Estimates, from a fitted model

Table. ML-estimated volume per atom [Å³].
Al4CS4 | 19.10
Al2Br4O | 28.5
Ca2TaBiO6 | 13.70
CaAlAg | 22.5
Gd2LaRh2 | 24.3
SrMo0.92S0.08SiO5 | 13.07
MnCrAg2Cl7 | 22.8
As2LiS7Sc | 22.4
Ba2Ag4H6ClO4 | 14.50
Te2Tl2B11O25 | 12.32
Si2CoH16O8F10 | 9.33
FeMg2BiO5 | 12.32
SnH8C5SeNCl3 | 14.32
Ti7Zn6BrN | 15.28
Cu6GeWSe8 | 21.5
AgV2O5 | 11.93
Sr(OH)Cl | 17.37
Ba3Ti4CaO12 [Im-3] | 12.46
Ba2CBr2O3 [P4/mbm] | 21.8
Yb4Zr3O9F6 | 12.57
Al2Ir | 14.83
MgPtF6 | 12.26
LiVSbO5 | 11.26
SrMgPF | 19.82